# Values estimated by a neural network for known or invented materials (not first-principles results)

Crystal; Symmetry; System; Method; Remark; Result
Sr6Ca9LaCu8Si12; Cmmm, orthorhombic; -; ML-DFT-r2SCAN; -; ħω_p 2.1 eV
amorphous Te-Ge-Sb (20 at.% Ge and 17 at.% Sb, balance Te); -; -; ML-r2SCAN+rVV10; a learned potential made the glass; density ρ 5.6 g/cm^3
single-layer arsenene/NbN(100); -; -; ML-r2SCAN+rVV10; -; ideal work of separation (unrelaxed) 1.4 J m-2
CuRhSnS4; P4_122, tetragonal; neutral vacancy on the S sublattice, S-rich conditions; ML-DFT-r2SCAN; -; E_f 2.3 eV
CuIr on top of SiO2; -; -; ML-DFT-r2SCAN; a learned potential made the glass; work of separation W_sep without relaxation 0.5 J m-2
Ta2Re3Ge3Os; Pnma, orthorhombic; -; ML-DFT-r2SCAN; -; bulk resistivity at room temperature 128 μΩ cm
Al2Ge2S7; Imm2; Ge on S's site, in the growth that favours it most; ML-r2SCAN with HSE06 band edges; further charges may be stable; formation energy with the Fermi level at midgap 1.7 eV
CsHgAuS8; P1, triclinic; -; ML-r2SCAN and r2SCAN+rVV10; -; ε_inf 5.4
Sr2La4Co15Rh12; C2, monoclinic; -; ML-DFT-r2SCAN; -; G 39 GPa
Cs3KRb4Mg4Cl16; Pnma, orthorhombic; -; ML-r2SCAN, quasi-harmonic to first order; -; direction-averaged linear expansion coefficient αL(300 K) computed with the r2SCAN functional 33 10⁻⁶/K
C7H5BrN2S; P-1; -; ML-r2SCAN+rVV10; -; conduction-band effective mass 5 m_0
Y2Ga3BiO9; C2; -; ML-DFT-r2SCAN; without LO-TO splitting; highest Γ-point phonon frequency 718 1/cm